amorphous GeO<sub>2</sub>-Nb<sub>2</sub>O<sub>5</sub> (molar ratio 81:19) was studied in ML-r²SCAN+rVV10 (remark: a learned potential made the glass), where its density equals 3.80 g cm⁻³.